Estimates, from a fitted model

# ML-estimated E_g [eV]; ML-estimated formation enthalpy [eV/atom]
In₀.₃₃Sb₀.₆₇ (indium antimonide) is 0.34 -0.09
Li2ZnSiSnS6 is 3.2 -0.99
LiCdB₀.₈Sr₀.₂O₃ is 4.1 -2.21
Mn₀.₈Ca₀.₂O (manganese calcium oxide) is 3.3 -2.27
NaNdPbO₄ (sodium neodymium lead oxide) is 2.6 -2.22
Ag₁.₉Cu₁.₁PS₄ is 2.4 -0.32
GaAsS₄ is 2.8 -0.42
CsZn₀.₂₅Cd₀.₇₅Cl₃ (cesium zinc cadmium chloride) is 4.8 -1.82
LaCu₂.₉₁Mg₀.₀₉Mn₄O₁₂ is 0.73 -1.88
Ba₀.₉₂Cs₀.₀₈F₂ (barium cesium fluoride) is 10.3 -4.11
SrMnO₆Te is 2.4 -2.03
P2S10Sb3Tl is 2.0 -0.34
In8S2.83Te12.17 is 1.1 -0.38
Na0.31K0.69Ag2PSe4 is 2.2 -0.44
Cd₀.₈Cu₀.₂I₂ (cadmium copper iodide) is 2.7 -0.61
SrAg₂SnS₄ (strontium silver tin sulfide) is 1.6 -0.86
CsNdW₂O₈ (cesium neodymium tungsten oxide) is 4.1 -2.69
InGa(BO₃)₂ (space group R3̄) is 5.2 -2.41
Lu₀.₂Fe₀.₈Se₁.₉₂ (lutetium iron selenide) is 0.49 -0.59
MgAgP (magnesium silver phosphide) is 0.8 -0.42
Cu2CdGeS3Se is 1.9 -0.49
Cd₀.₈Ce₀.₈In₁.₃Ag₀.₁Te₄ is 0.9 -0.79
Hg(YSe₂)₂ is 1.3 -1.58
Cu₂Sb₁₅S₁₉ is 1.1 -0.28
La₂ZnS₄ (lanthanum zinc sulfide) is 2.7 -2.04
K₁.₉₆Rb₀.₀₄ReI₆ (potassium rubidium rhenium iodide) is 1.5 -0.80
Sr₀.₆Pb₀.₄Te₀.₄₅Se₀.₃₅S₀.₂ is 1.2 -1.41
Ca₃Zn₃GeO₄ is 2.3 -2.02
Ga0.82Hg0.1Sb0.9Te0.18 is 0.62 -0.22
Cs₁.₉₈Rb₀.₀₂MgGe₃Se₈ is 2.1 -0.82
Sr₀.₈Ba₀.₂Mg₀.₆Sb₂ (strontium barium magnesium antimonide) is 0.37 -0.80
Na₃AuO₃ (sodium gold oxide) is 2.3 -1.25